# Properties predicted by machine learning (not calculations)

[ML-r²SCAN shifted to the HSE06 gap] Rb₂Ga₂Se₇B₂ in P2₁/c: birefringence at 589 nm = 0.174
[ML-DFT (r2SCAN)] Mg3AlSn2 in Cmmm: bulk over shear modulus = 3.08
[ML-DFT (r2SCAN)] LaIr2Zn3 in Cmcm: states at the Fermi level = 0.463 per eV per atom
[ML-DFT (r2SCAN)] B₂AgPt in P4/mmm: states at the Fermi level = 0.278 per eV per atom